Approximate values from a learned model for known or invented materials (not first-principles results):

With ML-r2SCAN, we obtain for Ca3AlGe3 (Imm2) a plasma frequency ωp of 2.82 eV. With ML-r2SCAN, we obtain for orthorhombic LuMnPb2 (Pbam, #55) a plasma frequency ωp of 3.48 eV. Calculations on Sc3AgAu (Cmcm) with ML-r2SCAN yield a ħω_p (r²SCAN) of 3.11 eV. Calculations on rhombohedral Na2MnPt3 (R-3m, #166) with ML-r2SCAN yield a plasma frequency ωp of 3.60 eV.